Estimated by a model fitted to DFT

According to ML-estimated HSE06, the Ta-on-Hf substitution and Mn at an interstitial site on neighbouring sites in polar orthorhombic HfO2 (remark: shallow levels aren't counted) has a thermodynamic -5/-7 level above the valence band of 5.92 eV.